All results below come from a machine-learned surrogate that estimates what the named method would give; none is a calculation or measurement. Some random noise has been added.

For reference, the surrogate HSE06 binding energy (cost of moving the two defects far apart, all species neutral) for the nearest-neighbour pair of Br substituting for O and a single Be atom replacing Sn in rutile SnO2 is 5.14 eV.
Next is interstitial B and a single C atom replacing N in adjacent positions in the wurtzite GaN lattice (remark: all defects neutral), where surrogate HSE06 puts the binding energy at 3.5 eV.
With the surrogate HSE06 functional, the pairing energy (isolated neutral defects minus neutral pair, positive if bound) for interstitial Cr captured by a vacancy left by a missing La atom in LaAlO3 (R-3c) works out to 7.9 eV.
System: an extra Ru atom between lattice sites and the Sn_B substitutional defect in adjacent positions in the BAs lattice; functional: surrogate HSE06; neutral-pair binding energy: -0.10 eV.
The surrogate HSE06 pair binding energy for a pair of adjacent defects in bulk hexagonal BN comprising one Ru atom in an interstitial position and Au occupying one B site (remark: all defects neutral) is 5.71 eV.
For litharge-type SnO containing a single Cl interstitial and substitutional Be on the Sn site as nearest neighbours, the neutral complex binding energy expected from surrogate HSE06 is 1.4 eV.
